crystal	symmetry	case	theory	remark	result
Cu2CdSiSe4	I-42m	H_i	an ML model of the study of a defect (r²SCAN, against HSE06's band edges)	further charges may be stable	defect formation energy E_f (E_F at midgap, most favorable chemical potentials) 1.80 eV
Pb3ZrTi2O9	Pmm2	Gd on Zr's site, in the growth that favours it most	ML-r²SCAN with HSE06 band edges	further charges may be stable	midgap formation energy -0.20 eV